# Approximate values from a learned model for possibly hypothetical materials (not simulated directly)

ML-r2SCAN run on monoclinic SrCa16GeRu2Au5 (No. 8) finished: cohesive energy with spin-orbit coupling = 3.12 eV/atom
ML-r2SCAN run on tetragonal Ba2CaPt4Sn3 (No. 115) finished: cohesive energy with spin-orbit coupling = 4.46 eV/atom
ML-r2SCAN run on YSc4Al2 (R-3m) finished: cohesive energy with spin-orbit coupling = 4.18 eV/atom
ML-r²SCAN+rVV10 run on hexagonal Ba4GaCuZn2 (No. 187) finished: cohesive energy with spin-orbit coupling = 2.63 eV/atom
ML-r2SCAN run on trigonal LiCa2TiCo6W (No. 157) finished: cohesive energy with spin-orbit coupling = 4.11 eV/atom
ML-r²SCAN+rVV10 run on trigonal Li2HoYTe4 (No. 164) finished: cohesive energy with spin-orbit coupling = 4.09 eV/atom
ML-r2SCAN run on cubic Ca3GaN (No. 221) finished: cohesive energy with spin-orbit coupling = 3.50 eV/atom
ML-r2SCAN run on tetragonal HfRu4Al3 (No. 123) finished: cohesive energy with spin-orbit coupling = 5.94 eV/atom
ML-r2SCAN run on hexagonal Ba4YAl5Sn (No. 187) finished: cohesive energy with spin-orbit coupling = 3.44 eV/atom
ML-r²SCAN+rVV10 run on trigonal Rb2KAs2Cl9 (No. 150) finished: cohesive energy with spin-orbit coupling = 2.98 eV/atom
ML-r2SCAN run on Al3Te7PbAu3 (I-43d) finished: cohesive energy with spin-orbit coupling = 2.99 eV/atom
ML-r²SCAN+rVV10 run on tetragonal Rb5AgO2Te (No. 123) finished: cohesive energy with spin-orbit coupling = 2.82 eV/atom